## Ca2Zn2P3 [C2/m], 300 K
ML-r2SCAN+rVV10 results
50% quantile of the κL-weighted phonon frequency distribution: 56.0 cm⁻¹

## HgGa2Se2S2 [R-3m], 300 K
ML-r2SCAN+rVV10 results
50% quantile of the κL-weighted phonon frequency distribution: 38.7 cm⁻¹

## HgCl2 [R-3m], 300 K
ML-r2SCAN+rVV10 results
50% quantile of the κL-weighted phonon frequency distribution: 29.5 cm⁻¹

## MgBr2 [Pbca], 300 K
ML-r2SCAN+rVV10 results
50% quantile of the κL-weighted phonon frequency distribution: 36.2 cm⁻¹

## Zn2(TaO4)(OH) [P-1], 300 K
ML-r2SCAN meta-GGA results
50% quantile of the κL-weighted phonon frequency distribution: 45.0 cm⁻¹

## ordered Sr0.2Ca0.8S [C2/m], 300 K
ML-r2SCAN meta-GGA results
50% quantile of the κL-weighted phonon frequency distribution: 81.1 cm⁻¹

## RbSmO2 [P63/mmc], 300 K
ML-r2SCAN meta-GGA results
50% quantile of the κL-weighted phonon frequency distribution: 75.0 cm⁻¹

## MnNiPb2S4O12 [F222], 300 K
ML-r2SCAN+U results
50% quantile of the κL-weighted phonon frequency distribution: 40.9 cm⁻¹

## ordered GdIn0.125Al0.875O3 [P-1], 300 K
ML-r2SCAN meta-GGA results
50% quantile of the κL-weighted phonon frequency distribution: 56.1 cm⁻¹

## Bi2CoO4 [P4/ncc], 300 K
ML-r2SCAN meta-GGA results
50% quantile of the κL-weighted phonon frequency distribution: 31.3 cm⁻¹

## CdTe3 [P-421m], at 300 K
ML-r2SCAN+rVV10 results
50% quantile of the κL-weighted phonon frequency distribution: 23.0 cm⁻¹

## NdCrSO6 [P-31c], 300 K
ML-r2SCAN+U results
50% quantile of the κL-weighted phonon frequency distribution: 83.0 cm⁻¹

## KBi3O4I2 [Amm2], 300 K
ML-r2SCAN meta-GGA results
50% quantile of the κL-weighted phonon frequency distribution: 45.0 cm⁻¹

## LiH2C5O4 [P-1], 300 K
ML-r2SCAN meta-GGA results
50% quantile of the κL-weighted phonon frequency distribution: 52.7 cm⁻¹

## CO(CrO4) [Pnma], 300 K
ML-r2SCAN+U results
50% quantile of the κL-weighted phonon frequency distribution: 58.9 cm⁻¹

## Zn3Se2O [Cc], at 300 K
ML-r2SCAN meta-GGA results
50% quantile of the κL-weighted phonon frequency distribution: 40.7 cm⁻¹